ML-r2SCAN+rVV10 gives In0.45Ge0.22Si0.19Sn0.14O1.78 glass (remark: a learned potential made the glass) an energy of formation of -1.99 eV per atom. ML-r2SCAN+rVV10 predicts that amorphous W oxynitride with 30% N (remark: a learned potential made the glass) has an energy of formation of -1.77 eV per atom. ML-r2SCAN+rVV10 predicts that Si0.52S0.23Ga0.18Ge0.07 glass (remark: a learned potential made the glass) has an energy of formation of -0.13 eV per atom. ML-r2SCAN+rVV10 gives Ta0.42Si0.23Ba0.23Zn0.12O1.86 glass (remark: a learned potential made the glass) an energy of formation of -3.02 eV per atom. ML-r2SCAN+rVV10 gives amorphous C63H37 at 1.874 g/cm³ (remark: a learned potential made the glass) an energy of formation of 0.19 eV per atom. ML-r2SCAN+rVV10 gives B0.7Al0.12Mg0.1Si0.08O1.49 glass (remark: a learned potential made the glass) an energy of formation of -2.68 eV per atom. ML-r2SCAN+rVV10 predicts that silicon zirconium aluminum oxynitride glass (Zr/(Si+Zr+Al) = 0.19, Al/(Si+Zr+Al) = 0.19, N/(N+O) = 0.22) (remark: a learned potential made the glass) has an energy of formation of -2.64 eV per atom. ML-r2SCAN+rVV10 predicts that Si0.79Hf0.21Ox glass (remark: a learned potential made the glass) has an energy of formation of -3.09 eV per atom. ML-r2SCAN+rVV10 gives amorphous Mn47Al53 at 2.651 g/cm³ (remark: a learned potential made the glass) an energy of formation of 0.14 eV per atom. ML-r2SCAN predicts that non-crystalline Fe0.63B0.33W0.04 (remark: a learned potential made the glass) has an energy of formation of -0.01 eV per atom. ML-r2SCAN+rVV10 gives amorphous Zr49Mg43Co8 oxide (remark: a learned potential made the glass) an energy of formation of -3.29 eV per atom. ML-r2SCAN+rVV10 predicts that amorphous Sb89Y11 oxide (remark: a learned potential made the glass) has an energy of formation of -1.67 eV per atom.